ML-PBEsol+U predicts that Cu3O8P2 (P2_1/c, No. 14) has a frequency of the most intense IR-active phonon of 1014 1/cm. ML-DFT (r2SCAN) gives AgSbAsO6 (C2/c) a frequency of the most intense IR-active phonon of 531 1/cm. ML-r2SCAN+rVV10 and r2SCAN gives CuC4ONH7Cl (C2/m) a frequency of the most intense IR-active phonon of 1992 1/cm. ML-DFT (r2SCAN) gives AlCuSiTe4 (I-4, No. 82) a frequency of the most intense IR-active phonon of 330 1/cm. ML-r2SCAN+rVV10 and r2SCAN predicts that Ba2SrTe3 (Immm, No. 71) has a frequency of the most intense IR-active phonon of 104 1/cm. ML-r2SCAN+rVV10 and r2SCAN gives Ag2MgSnTe4 (Pnma, No. 62) a frequency of the most intense IR-active phonon of 249 1/cm. ML-r2SCAN+rVV10 and r2SCAN predicts that Ba4Bi2In4S7 (P1, No. 1) has a frequency of the most intense IR-active phonon of 212 1/cm. ML-DFT (r2SCAN) predicts that Li6NiO4 (P4_2/nmc, No. 137) has a frequency of the most intense IR-active phonon of 538 1/cm. ML-PBEsol+U gives MgSiTeO5 (P-1) a frequency of the most intense IR-active phonon of 848 1/cm. ML-r2SCAN+rVV10 and r2SCAN predicts that InS3YZn (Cmcm, No. 63) has a frequency of the most intense IR-active phonon of 191 1/cm. ML-DFT (r2SCAN) gives PO2F (Cc) a frequency of the most intense IR-active phonon of 1122 1/cm. ML-DFT (r2SCAN) predicts that BaCaVP2O9 (P212121) has a frequency of the most intense IR-active phonon of 1003 1/cm. ML-DFT (r2SCAN) gives Ca3O9W2 (C2/c, No. 15) a frequency of the most intense IR-active phonon of 376 1/cm. ML-r2SCAN+rVV10 and r2SCAN gives AsBa (P-62m, No. 189) a frequency of the most intense IR-active phonon of 110 1/cm. ML-r2SCAN+rVV10 and r2SCAN predicts that Cs3Mg2O9Y3Zn (Cmcm, No. 63) has a frequency of the most intense IR-active phonon of 332 1/cm. ML-DFT (r2SCAN) gives B3Be3F4NaO9Sr3 (R3m, No. 160) a frequency of the most intense IR-active phonon of 1262 1/cm. ML-r2SCAN+rVV10 and r2SCAN predicts that Ba2HgP2Sb2Sr3 (Ibam, No. 72) has a frequency of the most intense IR-active phonon of 230 1/cm. ML-DFT (r2SCAN) predicts that BaF4Zn (I4_1/a, No. 88) has a frequency of the most intense IR-active phonon of 381 1/cm. ML-DFT (r2SCAN) gives O24P6SrZr4 (P2/m, No. 10) a frequency of the most intense IR-active phonon of 1003 1/cm. ML-r2SCAN+U and PBEsol+U predicts that Np2O2Po (P-3m1, No. 164) has a frequency of the most intense IR-active phonon of 330 1/cm. ML-DFT (r2SCAN) predicts that Ga2O4Sr (Pbca, No. 61) has a frequency of the most intense IR-active phonon of 603 1/cm. ML-DFT (r2SCAN) predicts that Cd3Co3Mg6Ni2S16 (R3m, No. 160) has a frequency of the most intense IR-active phonon of 306 1/cm. ML-DFT (r2SCAN) gives C11H7Cl3N2O (P-1) a frequency of the most intense IR-active phonon of 2070 1/cm. ML-r2SCAN+rVV10 and r2SCAN gives Al2Se5 (I4/m, No. 87) a frequency of the most intense IR-active phonon of 272 1/cm. ML-DFT (r2SCAN) predicts that Cl6GeK2O18 (R-3, No. 148) has a frequency of the most intense IR-active phonon of 887 1/cm. ML-r2SCAN+rVV10 and r2SCAN gives Bi2STe2 (R-3m, No. 166) a frequency of the most intense IR-active phonon of 88 1/cm. ML-r2SCAN and HSE06 gives CsP2S7Ta (C2, No. 5) a frequency of the most intense IR-active phonon of 524 1/cm. ML-DFT (r2SCAN) predicts that Ba4O12Pd3V (C2/m, No. 12) has a frequency of the most intense IR-active phonon of 540 1/cm. ML-r2SCAN and PBEsol+U predicts that CrPS (P2_13, No. 198) has a frequency of the most intense IR-active phonon of 367 1/cm. ML-DFT (r2SCAN) predicts that Cl2LaO3RbSe (P-1, No. 2) has a frequency of the most intense IR-active phonon of 692 1/cm. ML-r2SCAN+rVV10 and r2SCAN predicts that Hf2Se3Te (P-3m1, No. 164) has a frequency of the most intense IR-active phonon of 103 1/cm. ML-PBEsol+U predicts that CrGa2O6V (R3, No. 146) has a frequency of the most intense IR-active phonon of 468 1/cm.